Machine-learning estimates, not calculations

At the ML-HSE06 level, the P_Si–K_i complex in α-quartz silicon(IV) oxide (remark: shallow levels aren't counted) shows a transition level (2+/0) above Ev of 4.36 eV. According to ML-estimated HSE06, the Mn_i–O_i complex in monoclinic hafnium dioxide in P21/c, monoclinic (remark: shallow levels aren't counted) has a transition level (4+/3+) above Ev of 0.83 eV. According to surrogate HSE06, Al on Si's site next to F on C's site in 4H-SiC in P63mc (remark: shallow levels aren't counted) has a transition level (2+/0) above Ev of 1.56 eV. At the ML-predicted HSE06 level, the Sc_Ge–V_Ge complex in zinc blende Si0.5Ge0.5 in F-43m, cubic (alloy in an ordered configuration) (remark: shallow levels aren't counted) shows an acceptor ionization energy (0/-) of 0.16 eV. At the estimated HSE06 level, the In_Ti–N_O complex in rutile (titanium(IV) oxide) (remark: shallow levels aren't counted) shows a transition level (4+/3+) above Ev of 1.54 eV. At the estimated HSE06 level, the Cu_Zn–Na_Zn complex in zinc monoselenide (remark: shallow levels aren't counted) shows an acceptor ionization energy (0/-) of 0.4 eV. At the ML-HSE06 level, the Ba_W–O_S complex in 2H-tungsten(IV) sulfide (remark: shallow levels aren't counted) shows a double acceptor level (-/2-) above Ev of 0.84 eV. According to estimated HSE06, As on N's site next to Be on Al's site in wurtzite AlN in P63mc (remark: shallow levels aren't counted) has a transition level (4+/3+) above Ev of 0.25 eV. At the surrogate HSE06 level, Ca on Ga's site next to Na on In's site in InGaZnO4 in P2/m (an ordered alloy) (remark: shallow levels aren't counted) shows a triple acceptor level (2-/3-) above Ev of 1.55 eV. At the ML-predicted HSE06 level, the B_Al–Na_Al complex in alpha-aluminium oxide in R-3c, rhombohedral (remark: shallow levels aren't counted) shows an acceptor ionization energy (0/-) of 1.43 eV. At the estimated HSE06 level, Na on Ga's site next to interstitial vanadium (V, which isn't a vacancy) in beta-Ga2O3 in C2/m (remark: shallow levels aren't counted) shows a double donor level (2+/+) above Ev of 0.63 eV. At the ML-estimated HSE06 level, Nb on Zr's site next to Zn on Zr's site in monoclinic ZrO2 in P21/c (remark: shallow levels aren't counted) shows a double donor level (2+/+) above Ev of 0.38 eV.